Neural-network predictions for possibly hypothetical materials (not calculations)

Q: What does ML-r2SCAN give for AgCrO2 (#33) (remark: without LO-TO splitting)?
A: The highest phonon wavenumber at q = 0 (without LO–TO splitting) is 716 cm-1.

Q: What does ML-r2SCAN give for VCrGe2 (#65) (remark: without LO-TO splitting)?
A: The highest phonon wavenumber at q = 0 (without LO–TO splitting) is 320 cm-1.

Q: What does ML-r2SCAN give for Ag2ZnCl4 (#62) (remark: without LO-TO splitting)?
A: The highest phonon wavenumber at q = 0 (without LO–TO splitting) is 305 cm-1.

Q: What does ML-r2SCAN give for KTi2(VO4)3 (#167) (remark: without LO-TO splitting)?
A: The highest phonon wavenumber at q = 0 (without LO–TO splitting) is 1036 cm-1.